Properties predicted by machine learning (not calculations)

ML-r²SCAN run on ErTaSn (P4/nmm) finished: unscreened plasma frequency = 3.5 eV
ML-r²SCAN run on Ca3Mg2In2Sn4As4 (I4/mmm) finished: unscreened plasma frequency = 3.7 eV
ML-r²SCAN run on orthorhombic Hf3AuSn (Cmcm, orthorhombic) finished: unscreened plasma frequency = 3.2 eV
ML-r²SCAN run on LiHoZn18Fe3Sn (P4mm) finished: unscreened plasma frequency = 3.3 eV
ML-r²SCAN run on HfVRh6 (P4/mmm) finished: unscreened plasma frequency = 5.3 eV
ML-r²SCAN run on tetragonal CrAu12Zn3 (P4/mmm, tetragonal) finished: unscreened plasma frequency = 6.2 eV
ML-r²SCAN run on RhAuIn4 (P4/mmm) finished: unscreened plasma frequency = 7.1 eV
ML-r²SCAN run on tetragonal GdIr9In2 (I4_1/amd, tetragonal) finished: unscreened plasma frequency = 2.9 eV
ML-r²SCAN run on monoclinic NiPt3Si4 (Pm, monoclinic) finished: unscreened plasma frequency = 4.6 eV
ML-r²SCAN run on Pt2Tl3 (R-3c) finished: unscreened plasma frequency = 4.0 eV
ML-r²SCAN run on orthorhombic Y7HfZn14Ga6 (Immm, orthorhombic) finished: unscreened plasma frequency = 3.0 eV
ML-r²SCAN run on orthorhombic Ag4Se (Imma, orthorhombic) finished: unscreened plasma frequency = 2.9 eV
ML-r²SCAN run on tetragonal LaMg2Ga2 (I4/mmm, tetragonal) finished: unscreened plasma frequency = 4.0 eV
ML-r²SCAN run on tetragonal CrPd9Ag2 (P4/mmm, tetragonal) finished: unscreened plasma frequency = 4.0 eV
ML-r²SCAN run on tetragonal Hf2S2In (P4/mbm, tetragonal) finished: unscreened plasma frequency = 3.5 eV
ML-r²SCAN run on Fe6RhAl (Amm2) finished: unscreened plasma frequency = 4.9 eV
ML-r²SCAN run on tetragonal Mn4FeNi2Pd (P-4m2, tetragonal) finished: unscreened plasma frequency = 3.7 eV
ML-r²SCAN run on orthorhombic RbAg2Au3 (Cmmm, orthorhombic) finished: ħω_p (r²SCAN) = 5.4 eV
ML-r²SCAN, from the Fermi surface run on orthorhombic FeNi4 (Pnnm, orthorhombic) finished: direction-averaged plasma frequency = 6.2 eV
ML-r²SCAN run on triclinic ZrVGa (P1, triclinic) finished: unscreened plasma frequency = 1.6 eV
ML-r²SCAN+rVV10 run on Ca2MgN (P4/nmm) finished: unscreened plasma frequency = 3.7 eV
ML-r²SCAN run on BaLa3Sc2Zn6In6 (P321) finished: unscreened plasma frequency = 2.3 eV
ML-r²SCAN run on tetragonal Ba3Sb4As6Pd14 (I4mm, tetragonal) finished: unscreened plasma frequency = 3.4 eV
ML-r²SCAN run on orthorhombic Sr4Sn6Pd9O2 (Pmma, orthorhombic) finished: unscreened plasma frequency = 3.1 eV
ML-r²SCAN run on rhombohedral MgFe6Ge4 (R-3m, rhombohedral) finished: unscreened plasma frequency = 1.7 eV
ML-r²SCAN run on hexagonal Ti3VMo2Ir2O6 (P6_3/mmc, hexagonal) finished: unscreened plasma frequency = 3.1 eV
ML-r²SCAN+rVV10 run on monoclinic RhGe2 (C2/m, monoclinic) finished: unscreened plasma frequency = 3.9 eV
ML-r²SCAN run on MgAgSn2 (P4/mmm) finished: unscreened plasma frequency = 8.3 eV
ML-r²SCAN run on rhombohedral Pd3PtAg3 (R-3, rhombohedral) finished: unscreened plasma frequency = 3.9 eV
ML-r²SCAN run on Ga3P2 (Pnma) finished: unscreened plasma frequency = 2.6 eV
ML-r²SCAN run on Fe2InAg2 (P63/mmc) finished: unscreened plasma frequency = 5.4 eV
ML-r²SCAN run on monoclinic Zr2Ta4C3N3 (C2/c, monoclinic) finished: unscreened plasma frequency = 5.4 eV